Estimates, from a fitted model

Each compound, then its ML-estimated volume per atom [Å³]
SmSeCl is 26
Ag3TbGe2O7 is 14.1
Co2O4Rb3 is 19.6
NiMg is 14.4
KFe$_{0.85}$S$_2$Pt$_{0.15}$ (space group C2/c) is 25
K2PClO3F2 is 17.6
Rb$_2$CsC$_3$Se$_3$O$_9$H$_9$ is 15.1
Nb0.2Mo0.8 is 15.9
Ba2MgSi2S7 is 25
LiGaSn is 21
Mn$_3$Sb$_4$ is 22
BTaF$_8$ is 13.7
Pt$_3$As is 15.3
N$_2$TiSi is 10.2
Er$_2$Re$_2$MoW$_3$O$_{19}$ is 13.7
SrPbTeO$_6$ is 14.9